Estimated by a model fitted to DFT

1. rhombohedral LaAlO3 (space group R-3c), nearest-neighbor pair of Sb on the Al site and a Na atom occupying an Al site: surrogate HSE06 complex binding energy, Na_Al(-2) + Sb_Al(0) → Na_Al–Sb_Al(-2) 0.15 eV
2. NiSi2, Co_Si with a neighbouring V_Si, fluorite-type: ML-estimated r2SCAN diffusion barrier 1.82 eV
3. alpha-quartz SiO2, single Sr atom replacing Si paired with K at an interstitial site at nearest-neighbour distance: ML-predicted HSE06 binding energy of the neutral pair 7.12 eV
4. zinc-blende GaAs, Mg occupying one Ga site with substitutional Mn on the Ga site as its nearest neighbour: surrogate HSE06 (remark: shallow levels aren't counted) location of ε(0/-1) above the valence band edge 0.35 eV
5. AlAs (space group F-43m), migration of interstitial Lu, zinc-blende, charge +1: surrogate r2SCAN activation energy for migration 1.71 eV
6. 4H-silicon carbide (space group P6_3mc, #186), vanadium-on-silicon substitution neighboring a niobium-on-carbon substitution: surrogate HSE06 (remark: shallow levels aren't counted) acceptor ionization energy (-/0) 2.84 eV
7. α-Al2O3, Fe on Al's site next to Zr on Al's site: ML-HSE06 defect-pair binding energy for Fe_Al(-2) + Zr_Al(-1) → Fe_Al–Zr_Al(-3) 0.63 eV
8. diamond-cubic Ge, nearest-neighbor pair of a missing Ge atom and Zn in place of one Ge atom: ML-estimated HSE06 stabilization energy of the pair in Zn_Ge(-2) + v_Ge(0) → Zn_Ge–v_Ge(-2) 0.99 eV